Approximate values from a learned model for known or invented materials.

ML-r²SCAN+rVV10 gives HfNiPdIn [Cmcm] a formation energy per atom of -0.56 eV per atom. ML-r²SCAN gives K3Rb2Al5O10 [P4/m] a formation energy per atom of -2.73 eV per atom.